* La6Ir3Mg (P21/m), (20-1) surface: ML-DFT-r2SCAN adsorption energy of CO by r2SCAN -1.98 eV
* Cu4NiRh6As6(111) surface (P4_2/mmc, #131): ML-RPBE adsorption energy of CH3 by RPBE 0.83 eV
* BaNb2O6(110) surface (Pmc2_1, #26): ML-RPBE adsorption energy of Cl by RPBE 0.39 eV
* NbPtAuZn(111) surface (P4mm, #99): ML-RPBE adsorption energy of N by RPBE -0.96 eV
* Os3Se8(10-11) surface (R-3, #148): ML-RPBE adsorption energy of OOH by RPBE 3.69 eV
* V2Mo3In(001) surface (P4/mmm, #123): ML-RPBE adsorption energy of N by RPBE -1.18 eV
* GaNiRu2(210) surface (Fm-3m, #225): an ML model of the study of adsorption in HSE06 (starting from r2SCAN's structures) adsorption energy of H by HSE06 -0.76 eV
* ScAu6Ga(100) surface (P4/mmm, #123): ML-RPBE adsorption energy of CO by RPBE -0.48 eV